Neural-network predictions (not simulated directly)

1. Ti<sub>3</sub>Re<sub>2</sub>In (P-3m1, trigonal): ML-DFT (r2SCAN) ε<sub>2</sub>^inter(2 eV) 28.9
2. LaIrPt<sub>2</sub> (R-3m, rhombohedral): ML-DFT (r2SCAN) ε<sub>2</sub>^inter(2 eV) 27.0
3. ScYHf<sub>5</sub>P<sub>2</sub> (P4/mmm, tetragonal): ML-DFT (r2SCAN) ε<sub>2</sub>^inter(2 eV) 18.6
4. Ba<sub>5</sub>Al<sub>7</sub>InPd<sub>8</sub>Au<sub>3</sub> (I-43m, cubic): ML-DFT (r2SCAN) ε<sub>2</sub>^inter(2 eV) 10.3
5. antiperovskite Co<sub>3</sub>GaN: ML-DFT (r2SCAN) ε<sub>2</sub>^inter(2 eV) 18.9
6. Zr5MnNbFe4Sn2 (P4/mmm): ML-DFT (r2SCAN) ε<sub>2</sub>^inter(2 eV) 21.6
7. Mo2RhZnC (P4/mmm): ML-DFT (r2SCAN) ε<sub>2</sub>^inter(2 eV) 25.7
8. Sc<sub>2</sub>HfZr<sub>6</sub> (C2/m, monoclinic): ML-DFT (r2SCAN) ε<sub>2</sub>^inter(2 eV) 21.9
9. Au<sub>3</sub>Sn (P6<sub>3</sub>/mmc, hexagonal): ML-r2SCAN+rVV10 ε<sub>2</sub>^inter(2 eV) 21.1
10. ordered Mg<sub>0.75</sub>Zn<sub>0.25</sub>Cu (P4/mmm, tetragonal): ML-DFT (r2SCAN) ε<sub>2</sub>^inter(2 eV) 13.0
11. Zr<sub>2</sub>Sb (I4/mmm, tetragonal): ML-DFT (r2SCAN) ε<sub>2</sub>^inter(2 eV) 16.9
12. Cu<sub>5</sub>Sn (P4/mmm, tetragonal): ML-DFT (r2SCAN) ε<sub>2</sub>^inter(2 eV) 11.8
13. Sc<sub>5</sub>IrMg<sub>4</sub> (P4/mmm, tetragonal): ML-DFT (r2SCAN) ε<sub>2</sub>^inter(2 eV) 14.6
14. W<sub>2</sub>CP<sub>2</sub> (R-3m, rhombohedral): ML-r2SCAN+rVV10 ε<sub>2</sub>^inter(2 eV) 15.9
15. Fe<sub>2</sub>Rh<sub>2</sub>H (Cmce, orthorhombic): ML-DFT (r2SCAN) ε<sub>2</sub>^inter(2 eV) 27.9
16. Sr<sub>2</sub>Ag<sub>6</sub>GaRh (C2/m, monoclinic): ML-DFT (r2SCAN) ε<sub>2</sub>^inter(2 eV) 15.4
17. HgZn<sub>5</sub>W<sub>6</sub> (Immm, orthorhombic): ML-DFT (r2SCAN) ε<sub>2</sub>^inter(2 eV) 24.3
18. ScIr2As2 (P4/nmm): ML-DFT (r2SCAN) ε<sub>2</sub>^inter(2 eV) 18.9
19. Te<sub>3</sub>Sr<sub>4</sub>Au<sub>4</sub> (Pmma, orthorhombic): ML-DFT (r2SCAN) ε<sub>2</sub>^inter(2 eV) 6.55
20. BaPaNi<sub>5</sub>Sn (R-3m, rhombohedral): ML-DFT (r2SCAN) ε<sub>2</sub>^inter(2 eV) 20.1
21. ZnPd<sub>2</sub>Cu (P4<sub>2</sub>/nmc, tetragonal): ML-DFT (r2SCAN) ε<sub>2</sub>^inter(2 eV) 17.2
22. SrLaTe<sub>5</sub>Pd<sub>5</sub>Se<sub>2</sub> (Pc, monoclinic): ML-DFT (r2SCAN) ε<sub>2</sub>^inter(2 eV) 13.3
23. Y<sub>2</sub>NiCuMg (P4/mmm, tetragonal): ML-DFT (r2SCAN) ε<sub>2</sub>^inter(2 eV) 14.6
24. Ti2RuPt (I4/mmm): ML-DFT (r2SCAN) ε<sub>2</sub>^inter(2 eV) 24.4